# Learned estimates of DFT results (not simulated directly)

[ML-r2SCAN+rVV10] hexagonal YSi2(10-10) deposited on CaO(100): interface dipole = 2.8 eV
[ML-r2SCAN] SrAu4Zn2 [I4/mmm]: mean sound speed = 1.5 km/s
[ML-r2SCAN and r2SCAN+rVV10] C2H6KN4O4As [Fdd2, #43]: highest polar longitudinal frequency = 3661 cm-1
[ML-r2SCAN] SmAl2GaPd14Pt [P4/mmm]: interband ε2 (2 eV) = 24
[ML-r2SCAN] Mo1 Rh2 Zn1 [P4_2/mnm, #136]: vibrational free energy (1000 K) = -381 meV/atom
[ML-r2SCAN+rVV10] Ga2 Sb1 [I4/mmm, #139]: mean phonon frequency = 100 cm-1
[ML-r2SCAN] Ti2Fe2NIrP2 [P-4m2]: formation energy with spin-orbit coupling = -0.9 eV/atom
[ML-r2SCAN] Ca1 Zn11 [I4_1/amd, #141]: permittivity at 633 nm (ε1) = -13
[ML-r2SCAN] Ga3 Ni4 Sc1 [P4/mmm, #123]: interband ε2 (0.5 eV) = 39
[ML-r2SCAN+U] Cr3 Mn1 O24 P6 Sn2 [P1, #1]: distance to the next valence band of its spin = 0.29 eV
[ML-r2SCAN+rVV10 with HSE06 band edges] R-3m RbLaSe2(0001) on P-3m1 SnS2(0001): conduction offset (film less substrate) = 2.5 eV
[ML-r2SCAN] Ge1 O12 Se3 Zn1 [R3c, #161]: largest thickness coupling k2 = 0.7 %